Surrogate-model predictions

According to ML-estimated HSE06, a substitutional B atom complexed with the vanadium interstitial in Si (remark: shallow levels aren't counted) has a donor level (+1/0) above E_v of 0.83 eV. According to ML-predicted HSE06, a Lu–P defect pair (LuSi–PSi) in HfSiO4 (space group I4_1/amd, #141) (remark: shallow levels aren't counted) has a transition level (0/−2) above E_v of 5.92 eV. According to surrogate HSE06, a Ga–S defect pair (GaTi–SO) in rutile TiO2 (space group P4_2/mnm, #136) (remark: shallow levels aren't counted) has a transition level (+5/+3) above E_v of 1.21 eV. According to ML-estimated HSE06, a Nb–Cl defect pair (Nb_Ga–Cl_i) in GaN (remark: shallow levels aren't counted) has an acceptor level (0/−1) above E_v of 3.04 eV. At the estimated HSE06 level, a Si–Zr defect pair (SiO–ZrGa) in ZnGaInO4 (space group P2/m, #10) (an ordered alloy) (remark: shallow levels aren't counted) shows a transition level (+6/+5) above E_v of 0.54 eV. According to ML-estimated HSE06, a Fe–Hf defect pair (FeAl–HfAl) in α-Al2O3 (space group R-3c, #167) (remark: shallow levels aren't counted) has an acceptor level (0/−1) above E_v of 6.62 eV. At the ML-predicted HSE06 level, a H–Mn defect pair (H_i–Mn_i) in monoclinic ZrO2 (remark: shallow levels aren't counted) shows a transition level (+4/+3) above E_v of 1.82 eV. At the ML-predicted HSE06 level, a Mo–W defect pair (Mo_W–W_i) in 2H-WS2 (space group P6_3/mmc, #194) (remark: shallow levels aren't counted) shows a double donor level (+2/+1) above E_v of 0.72 eV. According to estimated HSE06, a Cd–Na defect pair (Cd_Si–Na_i) in 4H-SiC (space group P6_3mc, #186) (remark: shallow levels aren't counted) has an acceptor level (0/−1) above E_v of 0.78 eV. According to ML-estimated HSE06, a Na–vacancy defect pair (NaSi–VO) in quartz (SiO2) (space group P3_221, #154) (remark: shallow levels aren't counted) has a triple acceptor level (−2/−3) above E_v of 5.87 eV. At the estimated HSE06 level, P on C's site next to interstitial O in C (space group Fd-3m) (remark: shallow levels aren't counted) shows a transition level (+1/−1) above E_v of 2.57 eV. At the estimated HSE06 level, a Ti–Ti defect pair (TiGa–TiGa) in β-Ga2O3 (space group C2/m, #12) (remark: shallow levels aren't counted) shows a donor level (+1/0) above E_v of 3.63 eV. At the estimated HSE06 level, a Na–vacancy defect pair (NaZr–VO) in ZrHfO4 (space group Pc, #7) (an ordered alloy) (remark: shallow levels aren't counted) shows a triple acceptor level (−2/−3) above E_v of 4.91 eV. According to estimated HSE06, a Mo atom occupying an In lattice site complexed with the vanadium interstitial in c-In2O3 (remark: shallow levels aren't counted) has a transition level (+4/+3) above E_v of 1.56 eV. According to surrogate HSE06, an Al–Ta defect pair (AlMo–TaMo) in 2H-MoS2 (space group P6_3/mmc, #194) (remark: shallow levels aren't counted) has a triple acceptor level (−2/−3) above E_v of 0.94 eV. At the ML-predicted HSE06 level, Te on N's site next to Zr on Al's site in wurtzite AlN (space group P63mc) (remark: shallow levels aren't counted) shows a donor level (+1/0) above E_v of 4.26 eV. According to ML-HSE06, a Mn–S defect pair (MnAl–SO) in rhombohedral AlLaO3 (space group R-3c, #167) (remark: shallow levels aren't counted) has a transition level (+5/+3) above E_v of 0.9 eV. According to ML-estimated HSE06, Al on Zr's site next to Cd on Zr's site in ZrSiO4 (space group I41/amd) (remark: shallow levels aren't counted) has a triple acceptor level (−2/−3) above E_v of 1.78 eV. According to ML-HSE06, a Ge–C defect pair (Ge_O–C_i) in quartz-type GeO2 (remark: shallow levels aren't counted) has a double acceptor level (−1/−2) above E_v of 5.04 eV. According to ML-HSE06, an As–Cr defect pair (As_Si–Cr_i) in β-Si3N4 (remark: shallow levels aren't counted) has a triple donor level (+3/+2) above E_v of 0.53 eV. According to ML-HSE06, an As–P defect pair (AsO–PO) in MgO (remark: shallow levels aren't counted) has an acceptor level (0/−1) above E_v of 3.79 eV. According to ML-predicted HSE06, a Sn–Ni defect pair (Sn_Hf–Ni_i) in m-HfO2 (remark: shallow levels aren't counted) has a double donor level (+2/+1) above E_v of 2.23 eV. At the ML-predicted HSE06 level, a P–Sc defect pair (PO–ScCe) in ceria (CeO2) (remark: shallow levels aren't counted) shows a transition level (+6/+4) above E_v of 1.32 eV. At the surrogate HSE06 level, a P–vacancy defect pair (PAs–VGa) in GaAs (remark: shallow levels aren't counted) shows an acceptor level (0/−1) above E_v of 0.16 eV.